This document contains no calculations or measurements, only machine-learned estimates of what each named method would give. Some random noise has been added.

Next is a single niobium interstitial bound to a monovacancy with one Al substituted in its first shell in diamond cubic Si (Fd-3m), where surrogate HSE06 puts the interstitial trapping energy (energy before capture minus energy after, neutral charge states throughout) at about 2.3 eV.
Surrogate HSE06 E_bind for neutral defects (positive = bound) for substitutional vanadium on the Si site paired with substitutional In on the Ge site in zinc-blende Si0.5Ge0.5 (F-43m, an ordered alloy): 1.1 eV.
Method: surrogate HSE06; property: binding energy (positive if they attract) (between neutral defects); structure: the Zr_Al-Ti_i associate in θ-aluminum(III) oxide; value: about 0.3 eV.
The table lists the surrogate r2SCAN dopant segregation energy for the Zr/Ge(111) heterointerface hosting tin substituting for Ge (remark: an idealized interface) as -0.6 eV.
The surrogate r2SCAN data give the interfacial segregation energy (energy at the preferred interface site, taking the semiconductor interior as zero) for boron at a site normally held by Ge at the Ge(001) face beneath a layer of a-Lu2O3 (remark: an idealized interface; a learned potential made the glass) as -1.29 eV.
Estimated bulk-to-interface transfer energy (dopant energy at the best interface site minus that in the semiconductor) for the Ru_i defect at the interface of C49-TiSi2 (C49) on SiGe(001) (remark: an idealized interface) (surrogate r2SCAN): -2.66 eV.
[surrogate HSE06] The Eb (energy cost of separating the pair) for neutral pair from neutral constituents for the Pd_i–Ti_i center in zincblende carborundum is 3.0 eV.
The surrogate r2SCAN result for the solute segregation energy (energy with the dopant at its preferred interface site less that with it in the semiconductor) of the fluorine interstitial at the plane of contact between Pb and Si(110) (remark: an idealized interface) is about -2.23 eV.
